Learned estimates of DFT results for known or invented materials (not first-principles results).

Calculations on K2Sb4O11 (C2/m) with ML-r²SCAN with spin–orbit coupling yield a valence-band linear Rashba/Dresselhaus spin-splitting coefficient of 0.0000 eV Å.